crystal, symmetry, theory, result
monoclinic LaErS3, #11, ML-r²SCAN, mean linear CTE at 300 K 10.4 ppm/°C
rhombohedral PbGe(BO3)2, #148, ML-r²SCAN, mean linear CTE at 300 K 5.9 ppm/°C
tetragonal VAu4, #87, "ML-r²SCAN, quasi-harmonic to first order", average linear CTE at 300 K (r2SCAN) 15.6 ppm/°C
Ta8W, I4/mmm, "ML-r²SCAN+rVV10, quasi-harmonic to first order", average linear CTE at 300 K (r2SCAN) 6.0 ppm/°C
trigonal YCuSeS, #156, ML-r²SCAN+rVV10, mean linear CTE at 300 K 10.6 ppm/°C
orthorhombic Sr3In2P4, #58, ML-r²SCAN, mean linear CTE at 300 K 12.2 ppm/°C
CaTlSeF, P4/nmm, ML-r²SCAN, mean linear CTE at 300 K 23.7 ppm/°C
rhombohedral TaAlSe, #166, "ML-r²SCAN+rVV10, quasi-harmonic to first order", average linear CTE at 300 K (r2SCAN) 8.8 ppm/°C
Na3KLi2Fe2F12, R3m, "ML-r²SCAN, quasi-harmonic to first order", average linear CTE at 300 K (r2SCAN) 34.7 ppm/°C
Ru3Sb7, Im-3m, ML-r²SCAN, mean linear CTE at 300 K 8.4 ppm/°C
MnCo3Al2, P4/mmm, "ML-r²SCAN, quasi-harmonic to first order", average linear CTE at 300 K (r2SCAN) 9.9 ppm/°C
rhombohedral Y4N3Br, #166, "ML-r²SCAN, quasi-harmonic to first order", average linear CTE at 300 K (r2SCAN) 10.5 ppm/°C
orthorhombic KLa2TaO6, #62, "ML-r²SCAN, quasi-harmonic to first order", average linear CTE at 300 K (r2SCAN) 9.7 ppm/°C
NbPd, P4/nmm, ML-r²SCAN, mean linear CTE at 300 K 8.2 ppm/°C
rhombohedral Li3Mg3GaCo4Ge5, #146, ML-r²SCAN, mean linear CTE at 300 K 16.8 ppm/°C
cubic Nb6Cu8Be15, #225, "ML-r²SCAN, quasi-harmonic to first order", average linear CTE at 300 K (r2SCAN) 8.7 ppm/°C
cubic LuCo2, #227, "ML-r²SCAN, quasi-harmonic to first order", average linear CTE at 300 K (r2SCAN) 15.2 ppm/°C
hexagonal CaHf4Sc, #189, "ML-r²SCAN, quasi-harmonic to first order", average linear CTE at 300 K (r2SCAN) 8.6 ppm/°C
triclinic CsLi2TlTiO4, #1, "ML-r²SCAN, quasi-harmonic to first order", average linear CTE at 300 K (r2SCAN) 18.5 ppm/°C
orthorhombic La2SnO5, #36, ML-r²SCAN, mean linear CTE at 300 K 5.3 ppm/°C
rhombohedral TaCo3C4, #166, "ML-r²SCAN+rVV10, quasi-harmonic to first order", average linear CTE at 300 K (r2SCAN) 7.3 ppm/°C
rhombohedral Gd3Pt4, #148, "ML-r²SCAN, quasi-harmonic to first order", average linear CTE at 300 K (r2SCAN) 11.3 ppm/°C
triclinic zinc orthosilicate, #2, "ML-r²SCAN, quasi-harmonic to first order", average linear CTE at 300 K (r2SCAN) 3.5 ppm/°C
monoclinic Ca2Ge3O8, #12, "ML-r²SCAN, quasi-harmonic to first order", average linear CTE at 300 K (r2SCAN) 7.8 ppm/°C